Rough figures, taken from calculations and perturbed at random.

Estimated segregation energy per defect for a Σ27(115) grain boundary in Cu with C in hole 1, in a 2-fold cell (approximate r2SCAN meta-GGA): -1.0 eV.
The short answer is that the approximate r2SCAN (Ansatz, on a learned potential's structure, grain ang: 18, mesh ang: 48, relaxed ang: 10) segregation energy per defect for a Σ11(113) grain boundary in Rh with P in hole 1 is about -0.95 eV.
We report the approximate r2SCAN meta-GGA segregation energy per defect for a Σ5 (100) twist grain boundary in Cu with C at interstitial site 1 and substitutional S at the tight site as about -0.38 eV.
Question: For a Σ3(112) grain boundary in Mo with O in hole 1 and O in hole 2 and S for its tight atom, in a 2-fold cell, what is the segregation energy per defect in approximate r2SCAN (Ansatz, relaxing)? Answer: about -1.3 eV.
The table lists the approximate r2SCAN meta-GGA segregation energy per defect for a Σ = 7 (123) CSL boundary in molybdenum with its crowded site vacant in a 2-fold cell as about -1.53 eV.
For a Σ5(210) grain boundary in Mo with vacancies at both the loose and tight sites, the segregation energy per defect at the approximate LDA (VASP, on a learned potential's structure, grain ang: 16, mesh ang: 16, relaxed ang: 12) level of theory is about -1.97 eV.
The approximate LDA (VASP, on a learned potential's structure, mesh ang: 32) number for the segregation energy per defect of a Σ11(332) grain boundary in Mo with C in hole 1 is -2.24 eV.
The predicted segregation energy per defect for the Ir Σ3(111) grain boundary with P substituted at the loose site (3× supercell), using approximate r2SCAN meta-GGA, is 0.2 eV.
The approximate r2SCAN (VASP, on a learned potential's structure, cutoff ev: 450, mesh ang: 32, semicore: True) result for the segregation energy per defect of the S-doped Mo Σ13(510) boundary (dopant on the loose substitutional site) is -0.89 eV.
In the approximate r2SCAN meta-GGA description of a Σ3(111) Cu GB with O inserted in cavity 2, the segregation energy per defect is about 0.02 eV.
This section concerns the Cu Σ19(116) GB with S_i at site 1, S_Cu at the loose site and V_Cu at the tight site, whose segregation energy per defect in approximate r2SCAN meta-GGA is -0.9 eV.
Approximate r2SCAN (Ansatz, on a learned potential's structure, mesh ang: 24) | a Σ3(111) W GB with C inserted in cavity 1 | segregation energy per defect | -2.93 eV
Turning to a Σ13(320) grain boundary in Rh with S in hole 1 and P for its roomy atom and P for its tight atom, the approximate r2SCAN meta-GGA segregation energy per defect amounts to -1.6 eV.
For the Cu Σ17(410) GB with interstitial O at site 1, we find the approximate r2SCAN (Ansatz, relaxing) segregation energy per defect to be about -1.3 eV.
In approximate r2SCAN meta-GGA, the segregation energy per defect associated with the Mo Σ5(210) grain boundary with substitutional C at the tight site is -2.05 eV.
